Estimates for ideal, clean interfaces

Q: What does estimated r²SCAN+rVV10 give for TaGe2 (10-11) covered by Ti6O (10-10)?
A: The work of separation W_sep is 4.47 J/m^2.

Q: What does estimated r²SCAN+rVV10 give for Fd-3m PrMg2(110) on Fm-3m Cs2GeF6(110) (remark: this method failed a lab check: work of separation)?
A: The work of separation W_sep is 1.11 J/m^2.

Q: What does estimated r²SCAN+rVV10 give for SrZnO2 (001) covered by Li2O (111)?
A: The work of separation W_sep is 0.98 J/m^2.

Q: What does estimated r²SCAN+rVV10 give for I4/mmm TiH2(101) on P213 CoSi(111)?
A: The work of separation W_sep is 3.29 J/m^2.

Q: What does estimated r²SCAN+rVV10 give for Pm-3m NdHg(111) on Fm-3m Au(100)?
A: The work of separation W_sep is 2.54 J/m^2.

Task: estimate the estimated r²SCAN+rVV10 result for I4/mmm TiGa3(101) on Cmcm Pd3Te2(021).
Answer: work of separation W_sep 2.47 J/m^2

Q: What does estimated r²SCAN+rVV10 give for Ru (10-10) covered by ZrC (100)?
A: The work of separation W_sep is 3.41 J/m^2.

Q: What does estimated r²SCAN+rVV10 give for Ga (100) covered by hexagonal Co (0001)?
A: The work of separation W_sep is 3.24 J/m^2.